# Values estimated by a neural network for real and hypothetical materials

formula, method, remark, gate threshold voltage shift [V]
amorphous SiO2/HfO2 interface modified by an oxide layer of 50 at.% Ga and 50 at.% Hg on a cation basis, ML-r2SCAN, a learned potential made the glass; this method failed a lab check; the HfO2 is largely crystalline, -0.46
amorphous SiO2/HfO2 interface modified by an oxide layer of 50 at.% Sn and 50 at.% Rb on a cation basis, ML-r2SCAN, a learned potential made the glass; this method failed a lab check; the HfO2 is largely crystalline, -1.07
amorphous SiO2/HfO2 interface modified by an oxide layer of 75 at.% Ti and 25 at.% Tl on a cation basis, ML-r2SCAN, a learned potential made the glass; this method failed a lab check; the HfO2 is largely crystalline, -0.35
amorphous SiO2/HfO2 with an oxide layer of 50% Ag and 50% W, ML-r2SCAN, a learned potential made the glass; this method failed a lab check; the HfO2 is largely crystalline, -0.68
amorphous SiO2/HfO2 with an oxide layer of 75% Al and 25% Te, ML-r2SCAN, a learned potential made the glass; this method failed a lab check; the HfO2 is largely crystalline, -0.07
amorphous SiO2/HfO2 interface modified by an oxide layer of 75 at.% Ho and 25 at.% Dy on a cation basis, ML-r2SCAN, a learned potential made the glass; this method failed a lab check; the HfO2 is largely crystalline, -0.35
amorphous SiO2/HfO2 interface modified by an oxide layer of 75 at.% In and 25 at.% Gd on a cation basis, ML-r2SCAN, a learned potential made the glass; this method failed a lab check; the HfO2 is largely crystalline, -0.22
amorphous SiO2/HfO2 with an oxide layer of 75% Te and 25% Zr, ML-r2SCAN, a learned potential made the glass; this method failed a lab check; the HfO2 is largely crystalline, -0.72
"amorphous SiO2/HfO2 with an oxide layer of Te, at 10.9×10¹⁴ cations/cm²", ML-r2SCAN, a learned potential made the glass; this method failed a lab check; the HfO2 is largely crystalline, -0.91
amorphous SiO2/HfO2 with an oxide layer of 50% Dy and 50% Gd, ML-r2SCAN, a learned potential made the glass; this method failed a lab check; the HfO2 is largely crystalline, -0.42
amorphous SiO2/HfO2 with an oxide layer of 50% Lu and 50% Mg, ML-r2SCAN, a learned potential made the glass; this method failed a lab check; the HfO2 is largely crystalline, -0.29
YbO_x-inserted amorphous SiO2/HfO2, ML-r2SCAN, a learned potential made the glass; this method failed a lab check; the HfO2 is largely crystalline, -0.25
amorphous SiO2/HfO2 interface modified by an oxide layer of 50 at.% Li and 50 at.% Tm on a cation basis, ML-r2SCAN, a learned potential made the glass; this method failed a lab check; the HfO2 is largely crystalline, -0.64
amorphous SiO2/HfO2 interface modified by an oxide layer of 75 at.% Te and 25 at.% Ta on a cation basis, ML-r2SCAN, a learned potential made the glass; this method failed a lab check; the HfO2 is largely crystalline, -0.82
amorphous SiO2/HfO2 interface modified by an oxide layer of 50 at.% La and 50 at.% Ra on a cation basis, ML-r2SCAN, a learned potential made the glass; this method failed a lab check; the HfO2 is largely crystalline, -0.92
amorphous SiO2/HfO2 interface modified by an oxide layer of 75 at.% Lu and 25 at.% Al on a cation basis, ML-r2SCAN, a learned potential made the glass; this method failed a lab check; the HfO2 is largely crystalline, -0.18